Output of a DFT surrogate (not simulated directly).

Task: estimate the ML-r2SCAN+rVV10 result for P4/nmm LaSF(001) on I-4 Ni3P(110) (remark: this method failed a lab check).
Answer: separation work 1.21 J m⁻²

Q: What does ML-r2SCAN+rVV10 give for I4/mmm Pa (110) on top of P42/mnm SnO2 (101) (remark: this method failed a lab check)?
A: The separation work is 4.93 J m⁻².

Q: What does ML-r2SCAN+rVV10 give for Fm-3m CaF2 (111) on top of P-1 Te3SeO8 (001) (remark: this method failed a lab check)?
A: The separation work is 0.29 J m⁻².

Task: estimate the ML-r2SCAN+rVV10 result for P63mc BeO (10-10) on top of Fm-3m TaN (100) (remark: this method failed a lab check).
Answer: separation work 1.24 J m⁻²

Q: What does ML-r2SCAN+rVV10 give for I41/a NbO2 (121) on top of P63/mmc BN (0001) (remark: this method failed a lab check)?
A: The separation work is 0.30 J m⁻².

Task: estimate the ML-r2SCAN+rVV10 result for Pmmn CuTe (001) on top of P4/nmm NdOCl (001) (remark: this method failed a lab check).
Answer: separation work 0.26 J m⁻²

Q: What does ML-r2SCAN+rVV10 give for P63/mmc Lu (10-10) on top of R-3m BaTiF6 (10-10) (remark: this method failed a lab check)?
A: The separation work is 1.82 J m⁻².

Q: What does ML-r2SCAN+rVV10 give for Pnnm PtGe2 (110) on top of Cmcm YSi (010) (remark: this method failed a lab check)?
A: The separation work is 2.13 J m⁻².

Task: estimate the ML-r2SCAN+rVV10 result for Fm-3m Au (100) on top of I222 Ag2BaSnS4 (100) (remark: this method failed a lab check).
Answer: separation work 0.97 J m⁻²

Task: estimate the ML-r2SCAN+rVV10 result for Fm-3m BaSe (100) on top of P63/mmc La (0001) (remark: this method failed a lab check).
Answer: separation work 0.95 J m⁻²

Q: What does ML-r2SCAN+rVV10 give for Fm-3m K2O (111) on top of P-31m PbGeTe3 (0001) (remark: this method failed a lab check)?
A: The separation work is 0.39 J m⁻².

Task: estimate the ML-r2SCAN+rVV10 result for P42/mcm AgTaF6 (001) on top of Pm-3m TlBr (110) (remark: this method failed a lab check).
Answer: separation work 0.49 J m⁻²